# Machine-learning estimates for materials that may not exist (not calculations)

Ga2Te2S (I41md) / ML-hybrid DFT (HSE06) / electronic polarisability: 23.7 Å³ per formula unit
Ca4Te5Y (I4/mmm) / ML-r²SCAN+rVV10 / interband ε2 (5 eV): 8.7
Ba2CuO6Te (C2/m) / ML-DFT (r2SCAN) / vibrational free energy (200 K): 40.1 meV/atom
CaP2Zn (Pnma) / ML-r²SCAN+rVV10 / reflectance (450 nm): 37.5 %